pretty sure the ML-estimated lattice constant c of LiO12Sb3Sr4 (space group P63mc) is 12.87 Å